Crystal	Symmetry	System	Theory	Remark	Result
Nb4GaGeB2	P-6m2, No. 187	(10-10) surface plane	ML-DFT (r2SCAN)	-	surface energy 2.27 J/m2
SrCaPd5Al2	P4/mmm, No. 123	-	ML-DFT (r2SCAN)	-	formation energy -0.74 eV/atom
In0.875Ga0.125As0.8125P0.1875/In0.8125Al0.1875As0.8125Sb0.1875 on InAs0.875P0.125(001)	-	-	ML-HSE06 + spin-orbit coupling	this method failed a lab check	hole barrier from the first layer into the second -0.13 eV
Co22Ga6Sb	Fm-3m, No. 225	-	ML-DFT (r2SCAN)	-	shear modulus 65 GPa